ML estimates for known or invented materials.

According to ML-r2SCAN+U, Ti3Cu6Sn3N12O5 (C2/c) has an estimated Eg of 0.33 eV. According to ML-r2SCAN+U+rVV10, K4FeNi2Ge2Cl13 (R-3m) has an estimated Eg of 1.57 eV. According to ML-r2SCAN+rVV10, RbH8C12N2 (Cm) has an estimated Eg of 0.35 eV. According to ML-r²SCAN, Ba2In3Ga4Mg (P-4m2) has an estimated Eg of 0.00 eV. According to ML-r²SCAN, Cu2MnSb (P4/mmm) has an estimated Eg of 0.00 eV. At the ML-r2SCAN+rVV10 level, TlCu3In6GeTe13 (Cm) shows an estimated Eg of 0.56 eV. According to ML-r²SCAN, MgBe3Al2TeSe4S2 (P1) has an estimated Eg of 3.30 eV. According to ML-r2SCAN+rVV10, Sr2Cu3Ir3Se6 (P3m1) has an estimated Eg of 0.00 eV. At the ML-r²SCAN level, Hf3Sc2Al4Zn3Co6 (Pmm2) shows an estimated Eg of 0.00 eV. At the ML-r2SCAN+rVV10 level, Rb4CdH6 (P4/mnc) shows an estimated Eg of 2.78 eV. According to ML-r²SCAN, Mn12FeSi12Ni3 (P31m) has an estimated Eg of 0.00 eV. At the ML-r²SCAN level, Ta8Nb4N9 (Imm2) shows an estimated Eg of 0.00 eV. At the ML-r²SCAN level, KRhSb (P4/nmm) shows an estimated Eg of 0.00 eV. At the ML-r²SCAN level, Y2Be2GeO7 (P-421m) shows an estimated Eg of 5.31 eV. According to ML-r²SCAN, Ta12GeB4C4 (I4/mmm) has an estimated Eg of 0.00 eV. According to ML-r²SCAN, TiRuPdAl (P4mm) has an estimated Eg of 0.00 eV. According to ML-PBEsol, NiPdTaTe3 (P21/m) has an estimated Eg of 0.00 eV. At the ML-r²SCAN level, Ba2Pt5B4 (C2/m) shows an estimated Eg of 0.00 eV. At the ML-r²SCAN level, AuAl5S8 (F-43m) shows an estimated Eg of 1.55 eV. At the ML-r²SCAN level, Ba2Ir5B4 (Fmmm) shows an estimated Eg of 0.00 eV. At the ML-vdW-DF-cx level, Ca12Zn2In10NiPt2 (F-43m) shows an estimated Eg of 0.00 eV. At the ML-r²SCAN level, Hg2Ni3Se4 (Fmmm) shows an estimated Eg of 0.00 eV. At the ML-r²SCAN level, CaMg2Ti2O7 (Imm2) shows an estimated Eg of 2.71 eV. At the ML-PBEsol level, Al4BiSb3 (P-3) shows an estimated Eg of 0.44 eV.